# Approximate values from a learned model for known or invented materials

amorphous SiO2/HfO2 with an oxide layer of 75% Al and 25% Ba; ML-DFT (r2SCAN) (remark: a learned potential made the glass; this method failed a lab check; the HfO2 is largely crystalline); Vth change: -0.402 V
amorphous SiO₂/HfO₂ interface modified by an oxide layer of 50 at.% Lu and 50 at.% Zr on a cation basis; ML-DFT (r2SCAN) (remark: a learned potential made the glass; this method failed a lab check; the HfO2 is largely crystalline); Vth change: -0.143 V
amorphous SiO₂/HfO₂ interface modified by an oxide layer of 50 at.% Lu and 50 at.% Ti on a cation basis; ML-DFT (r2SCAN) (remark: a learned potential made the glass; this method failed a lab check; the HfO2 is largely crystalline); Vth change: -0.091 V
amorphous SiO₂/HfO₂ interface modified by an oxide layer of 50 at.% La and 50 at.% Rb on a cation basis; ML-DFT (r2SCAN) (remark: a learned potential made the glass; this method failed a lab check; the HfO2 is largely crystalline); Vth change: -1.364 V